Approximate values from a learned model for possibly hypothetical materials (not first-principles results):

When Mg2Ti6In11Bi intermetallic (P-3m1) is calculated with ML-r2SCAN, the elastic constant (C11) is 127 GPa.
When the rubidium erbium magnesium telluride RbErMgTe3 (Cmcm) is calculated with ML-r2SCAN+rVV10, the elastic constant (C11) is 54 GPa.